Formula; Symmetry; Method; Long-wavelength refractive index
Ba2SSe; R-3m; ML-r2SCAN+rVV10 shifted to the HSE06 gap; 2.14